ML-r2SCAN+rVV10 with HSE06 band edges gives rhombohedral LaAlO3(01-12) grown on cubic ZnSe(110) a valence band discontinuity ΔE_v (positive if higher in the film) of -1.6 eV.

ML-r2SCAN with HSE06 band edges gives O(i) in beta-WO3 (space group Pbcn) (Δμ at the growth limit of lowest defect ΔH_f) (remark: further charges may be stable) a midgap formation energy of 2.5 eV.

ML-HSE06 gives the (310) face of BaLa2Ga2O7 (space group P4_2/mnm) (from the bulk band edges) a valence band maximum below the vacuum level of 6.1 eV.

ML-r2SCAN predicts that Ni as a dilute alloying solute in Al has a heat of solution with respect to the pure elemental solute of -0.9 eV.

ML-r2SCAN predicts that Al7N6 (space group P3m1) has a bulk modulus B_0 of 187 GPa.

ML-HSE06 gives the (301) face of Tl2SnF4 (space group P2_1/m) (from the bulk band edges) a valence band maximum below the vacuum level of 5.6 eV.

ML-DD-RSH-CAM predicts that Va(F) in SrLa2F8 (space group Cm) (remark: further charges may be stable) has an acceptor ionization energy (0/1-) of 9.3 eV.

ML-r2SCAN with hybrid band edges gives an a-Ti0.7Sc0.3O1.13N0.48 gate dielectric on single-layer MoS2 (remark: a learned potential made the glass; this method failed a lab check) a conduction-edge offset (insulator relative to the semiconductor) of 0.7 eV.

ML-DD-RSH-CAM gives N(Se) in Cu2GaAlSe2S2 (space group C2) (remark: further charges may be stable) an acceptor ionization energy (0/1-) of 1.2 eV.

ML-r2SCAN+rVV10 predicts that cubic antiperovskite Ba3AsN has a G-modulus of 29 GPa.

ML-r2SCAN with hybrid band edges gives an a-Lu0.6P0.4O1.16N0.5 gate dielectric on GaN (remark: a learned potential made the glass; this method failed a lab check) a conduction-edge offset (insulator relative to the semiconductor) of 2.5 eV.

ML-HSE06 predicts that F(Se) in SnSe2 (space group Fdd2) (remark: further charges may be stable) has an E(1+/0) - E_VBM of 1.3 eV.